Rough figures, taken from calculations and perturbed at random.

With the approximate r²SCAN functional, the pair binding energy (Vac_La³⁻ + Vac_O²⁺ -> (Vac_La-Vac_O)⁻, positive = bound) for a vacancy of La next to a vacancy of O in rhombohedral LaAlO3 (R-3c) works out to 1.11 eV.
For Pb₂ZrTiO₆ (100) [I4mm] [perovskite (110)] with an YPtSb (110) [F-43m] overlayer, the approximate r2SCAN+rVV10 with HSE06 band edges conduction band lineup (film measured from the substrate) is 0.39 eV.
Approximate r2SCAN+rVV10 with HSE06 band edges puts the conduction band lineup (top layer measured from the bottom layer) for the BiOCl/LaOCl vdW heterojunction at -2.92 eV.
In the approximate HSE06 description of a complex of a hydrogen interstitial defect and an aluminum-for-titanium substitution (Hᵢ–Al_Ti) in anatase titanium dioxide (I4₁/amd, #141), the pair binding energy (neutral pair from neutral constituents, positive = bound) is about 2.9 eV.
The approximate r2SCAN with HSE06 band edges data give the electron barrier height for NbAl₃ on top of AlGaN₂ (0001) (remark: this method failed its lab check) as 1.2 eV.
In this work, the pair binding energy (neutral pair from neutral constituents, positive = bound) for a complex of a lithium-for-aluminum substitution and a gallium-for-aluminum substitution (Li_Al–Ga_Al) in aluminum nitride at the approximate HSE06 level is about 0.0 eV.
Evaluating the valence band lineup (first layer measured from the second layer) for KNb0.25Sb0.75O3/KNbO3 on PrScO3(001) with approximate dielectric-dependent hybrid + spin-orbit coupling gives -0.45 eV.
Our approximate HSE06 estimate of the (2+/+) double donor level below the conduction band for substitutional sulfur (S_C) in carbon (Fd-3m, #227) is 2.76 eV.
[approximate r2SCAN+rVV10 with HSE06 band edges] The conduction band lineup (top layer measured from the bottom layer) for the LaOBr/GeS vdW heterojunction is 0.78 eV.
For a system consisting of Cᵢ diffusion in rhombohedral lanthanum aluminate (charge state +4), the approximate r²SCAN upper-bound estimate of the three-dimensional migration energy barrier is 1.93 eV.
This section concerns a complex of a hydrogen interstitial defect and substitutional selenium (Hᵢ–Se_Si) in silicon, whose pair binding energy (neutral pair from neutral constituents, positive = bound) in approximate HSE06 is about 2.1 eV.
At the approximate r2SCAN+rVV10 with HSE06 band edges level, the valence band lineup (film measured from the substrate) for SeO₂ (100) [P4₂/mbc] with a RbTbSe₂ (0001) [R-3m] overlayer (remark: 4f levels left out) is about 2.54 eV.
Next is C in place of Ge at the interface of GaAs on Ge(001) (1.55×10¹⁴ per cm²), where approximate r²SCAN puts the E(impurity at interface) − E(impurity in bulk Ge) at -0.28 eV.
In the case of KH (110) [Fm-3m] with an AgInS₂ (110) [I-42d] overlayer, the valence band lineup (film measured from the substrate) from approximate r2SCAN+rVV10 with HSE06 band edges is 1.30 eV.
Approximate r2SCAN+rVV10 W_sep for a film of Pt (111) on CaTiO₃ (001) (orthorhombic perovskite type) (remark: this method failed a lab check: a work of adhesion's change between two substrates): about 1.18 J/m^2.
The short answer is that the approximate HSE06 Em along [0 0 1] for Coᵢ diffusion in rutile titanium dioxide (charge state +3) (remark: 1 of the search's elastic bands or relaxations gave no result, which could hide a lower path; The test that the top is a first-order saddle didn't settle; At the highest saddle the closed shell isn't the lowest electronic state; If the spin changes on the way, to 2 unpaired electrons, the barrier in r2SCAN could be as low as 1.09 eV; If the spin changes on the way, to 2 unpaired electrons, the barrier in HSE06 could be as low as 0.88 eV; If the spin changes on the way, to 4 unpaired electrons, the barrier in r2SCAN in the smaller cell could be as low as 1.37 eV) is 1.91 eV.
